Formula, Symmetry, Functional, "Estimated smallest direct band-gap energy Eg,dir [eV]"
orthorhombic LiInTeS, #24, ML-hybrid DFT (HSE06), 2.47